Estimates, from a fitted model

ML-estimated θ_D [kelvin]:
Pt1 S4 Sb2 is 190
Al2Au3Cs is 170
Mn2.87Sn1.13 is 280
Mg1 O2 Sr1 is 540
ZrAs1.3S0.7 is 370
Ca4 Si2 Te8 is 180
Ba0.1Li0.9SbO3 is 510
Cd1 Er1 Pt4 is 240
Al1 Nb1 Nd1 is 260
Co0.7Ru0.3Si is 560
Y3B4 is 550
Cu4SrTl is 230
Ge3 Ta5 is 350
Ta2 Zr1 is 180
Ge1 Pt2 Sn1 is 240
Cs2CuIn2O5 is 240